Learned estimates of DFT results (not first-principles results).

BaLiY2AlTe6 (space group R32) by ML-r2SCAN and r2SCAN+rVV10 → static dielectric constant ε_0 14
MgCr2Fe2NiO8 (space group P21/m) by ML-DFT (r2SCAN) → static dielectric constant ε_0 13
ScCu3Ga4O12 (space group Im-3) by ML-r2SCAN+U and HSE06 → static dielectric constant ε_0 25
Li2CrHO2 (space group P-3m1) by ML-r2SCAN, with HSE06's ε∞ → static dielectric constant ε_0 11
K2NaAgSe2 (space group Pnma) by ML-DFT (r2SCAN) → static dielectric constant ε_0 8
Lu3CuO6 (space group P-1) by ML-hybrid DFT (HSE06) → static dielectric constant ε_0 15
GeRe2O6 (space group Pbcn) by ML-DFT (r2SCAN) → static dielectric constant ε_0 18
Mg5CdHg6Se8S4 (space group P-43m) by ML-r2SCAN and r2SCAN+rVV10 → static dielectric constant ε_0 13
Sr2Zn4Si3W2N12 (space group Pbca) by ML-DFT (r2SCAN) → static dielectric constant ε_0 14
ZnHgO2 (space group C2/c) by ML-DFT (r2SCAN) → static dielectric constant ε_0 10
SrLaFeSnO6 (space group Pc) by ML-r2SCAN+U and HSE06 → static dielectric constant ε_0 23
NaBa3TaO6 (space group R-3c) by ML-DFT (r2SCAN) → static dielectric constant ε_0 19
Na12Ca5Be3Al2P12 (space group P31m) by ML-DFT (r2SCAN) → static dielectric constant ε_0 13
Rb2Zn4W4SiO16F6 (space group C2/m) by ML-r2SCANh → static dielectric constant ε_0 12
BaSrCaS3 (space group P1) by ML-r2SCAN+rVV10 and HSE06 → static dielectric constant ε_0 12
LuP5O14 (space group C2/c) by ML-r2SCAN, with HSE06's ε∞ → static dielectric constant ε_0 5.7
Lu4HfMg3Tl2PdO16 (space group P-1) by ML-DFT (r2SCAN) → static dielectric constant ε_0 19
AuTiF6 (space group P-1) by ML-r2SCAN+U+rVV10 and HSE06 → static dielectric constant ε_0 9
Mg2HfZrN4 (space group R-3m) by ML-DFT (r2SCAN) → static dielectric constant ε_0 52
IrPd14RuO32 (space group P3) by ML-r2SCAN, with HSE06's ε∞ → static dielectric constant ε_0 14
Na3NbO4 (sodium orthoniobate) (space group I4/mmm) by ML-DFT (r2SCAN) → static dielectric constant ε_0 33
Cu2Ga2Te3Se (space group C2) by ML-r2SCAN and r2SCAN+rVV10 → static dielectric constant ε_0 13
LaCuSe2 (space group P3m1) by ML-r2SCANh → static dielectric constant ε_0 15
Bi2CoSnO6 (space group C2/c) by ML-r2SCAN+U and PBEsol+U → static dielectric constant ε_0 40